# Estimates from a network trained on simulations for materials that may not exist (not simulated directly)

Be1 In3 N1 (Pm-3m), neutral missing Be atom (v_Be), Be-rich; ML-r2SCAN meta-GGA; defect formation energy: 0.0 eV
Ba3 O5 Ti1 (Amm2), neutral missing O atom (v_O), O-rich; ML-r2SCAN meta-GGA; defect formation energy: 5.7 eV
Be1 La3 S7 V1 (P321), neutral missing S atom (Va_S), S-rich; ML-HSE06 hybrid DFT; defect formation energy: 3.0 eV
pyrochlore Dy2Sn2O7, neutral missing Sn atom (v_Sn), Sn-rich; ML-r2SCAN meta-GGA; defect formation energy: 11.1 eV
In1 Pt4 Sn1 (Pmc21), neutral missing Pt atom (v_Pt), Pt-rich; ML-r2SCAN meta-GGA; defect formation energy: 0.4 eV
Bi2 O12 Se3 (Cm), neutral missing Bi atom (v_Bi), Bi-rich; ML-r2SCAN meta-GGA; defect formation energy: 7.9 eV
KC4O3N2H4I (P21/c), neutral missing O atom (v_O), O-rich; ML-r2SCAN meta-GGA; defect formation energy: 3.1 eV
B1 Ge1 O5 P1 (Pmmn), neutral missing O atom (v_O), O-rich; ML-r2SCAN meta-GGA; defect formation energy: 4.2 eV
Ba3 Sn5 (Cmcm), neutral missing Ba atom (v_Ba), Ba-rich; ML-r2SCAN meta-GGA; defect formation energy: 2.6 eV
Sc7Ga(NbO4)8 (C2/m), neutral O vacancy, O-rich; ML-r2SCAN meta-GGA; defect formation energy: 5.4 eV
LaCuAl6 (P4/mmm), neutral Al vacancy, Al-rich; ML-r2SCAN meta-GGA; defect formation energy: 1.1 eV
As2 Se3 (R-3m), neutral missing Se atom (v_Se), Se-rich; ML-r2SCAN+rVV10; defect formation energy: 1.2 eV
Ag1 Sc1 (Pm-3m), neutral missing Sc atom (v_Sc), Sc-rich; ML-r2SCAN meta-GGA; defect formation energy: 1.7 eV
La1 O2 (C2/c), neutral missing La atom (v_La), La-rich; ML-r2SCAN meta-GGA; defect formation energy: 13.3 eV
Cu2 In1 La6 (Immm), neutral missing In atom (v_In), In-rich; ML-r2SCAN meta-GGA; defect formation energy: 2.1 eV
As3 O11 Pb2 Ru1 (Pn-3), neutral missing O atom (v_O), O-rich; ML-r2SCAN meta-GGA; defect formation energy: 2.1 eV
N1 Ti6 (R-3), neutral missing N atom (v_N), N-rich; ML-r2SCAN meta-GGA; defect formation energy: 4.5 eV
SrMoO3 (Pnma), neutral Sr vacancy, Sr-rich; ML-r2SCAN+U; defect formation energy: 5.2 eV
Ga3 O6 Y1 (C2/c), neutral missing Y atom (v_Y), Y-rich; ML-r2SCAN meta-GGA; defect formation energy: 14.9 eV
Mo4ZnN2 (Cmcm), neutral N vacancy, N-rich; ML-r2SCAN meta-GGA; defect formation energy: 1.4 eV
Sr2GeAs4 (I-42d), neutral As vacancy, As-rich; ML-r2SCAN+rVV10; defect formation energy: 1.1 eV
Ag1 Ir2 Tb2 (C2/c), neutral missing Tb atom (v_Tb), Tb-rich; ML-r2SCAN meta-GGA; defect formation energy: 3.9 eV
Ag1 Sr2 Zn3 (Fmmm), neutral missing Ag atom (v_Ag), Ag-rich; ML-r2SCAN meta-GGA; defect formation energy: 0.9 eV
H1 Nb3 (Pm-3n), neutral missing Nb atom (v_Nb), Nb-rich; ML-r2SCAN meta-GGA; defect formation energy: 2.7 eV
Fe1 O5 Sr1 Ta1 (C2/c), neutral missing O atom (v_O), O-rich; ML-r2SCAN meta-GGA; defect formation energy: 4.3 eV
NaCoTaO4 (P1), neutral O vacancy, O-rich; ML-r2SCAN meta-GGA; defect formation energy: 5.5 eV
Y2Zn2O5 (R-3m), neutral O vacancy, O-rich; ML-r2SCAN meta-GGA; defect formation energy: 4.7 eV
Ag1 Na1 Se3 Zr1 (P21/m), neutral missing Se atom (v_Se), Se-rich; ML-r2SCAN+rVV10; defect formation energy: 1.8 eV
Cs2 Pt3 Se4 (Fmmm), neutral missing Se atom (v_Se), Se-rich; ML-r2SCAN meta-GGA; defect formation energy: 2.6 eV
Mg1 P1 Rh1 (Pnma), neutral missing Rh atom (v_Rh), Rh-rich; ML-DFT (PBEsol); defect formation energy: 1.7 eV
Al2 Sc1 (Fd-3m), neutral missing Al atom (v_Al), Al-rich; ML-r2SCAN meta-GGA; defect formation energy: 2.2 eV
Ca6 S8 Sc1 (Fm-3m), neutral missing Sc atom (v_Sc), Sc-rich; ML-r2SCAN+rVV10; defect formation energy: 9.1 eV